Estimated by a model fitted to DFT

Hf (0001)/GaN (11−20)
functional: estimated r²SCAN+rVV10
remark: this method failed its lab check
work of separation: 3.27 J m⁻²

Pm-3m LaZn(110) on P63/mmc BN(0001)
functional: estimated r²SCAN+rVV10
remark: this method failed a lab check: work of separation
work of separation: 0.4 J m⁻²

CaWO₄ (001)/Ca₄As₂O (001) interface
functional: estimated r²SCAN+rVV10
work of separation: 0.68 J m⁻²

MnIr (110)/LaZn (100) interface
functional: estimated r²SCAN+rVV10
work of separation: 3.69 J m⁻²

Fm-3m Ir(111) on Fm-3m Co(100)
functional: estimated r²SCAN+rVV10
work of separation: 4.91 J m⁻²

Fd-3m Bi2Ir2O7(100) on Fm-3m TaN(100)
functional: estimated r²SCAN+rVV10
work of separation: 2.16 J m⁻²

Ti₂AlC (0001)/ZnSiO₃ (100) interface
functional: estimated r²SCAN+rVV10
remark: this method failed a lab check: work of separation
work of separation: 2.77 J m⁻²

PtSi (100)/NbSe₂ (0001) interface
functional: estimated r²SCAN+rVV10
work of separation: 1.15 J m⁻²

BaMg₂P₂ (10-11)/BaHCl (101) interface
functional: estimated r²SCAN+rVV10
work of separation: 0.65 J m⁻²

Li (100)/MoSe₂ (0001) interface
functional: estimated r²SCAN+rVV10
remark: this method failed a lab check: work of separation
work of separation: 0.93 J m⁻²

Ni₂Ge (100)/NdAlO₃ (01-12) interface
functional: estimated r²SCAN+rVV10
remark: this method failed a lab check: work of separation
work of separation: 1.49 J m⁻²

Be (0001)/α-W (110) interface
functional: estimated r²SCAN+rVV10
work of separation: 4.56 J m⁻²